TaNi9Si2 in P4/mmm by ML-DFT-r2SCAN → interband ε2 (0.5 eV) 25.2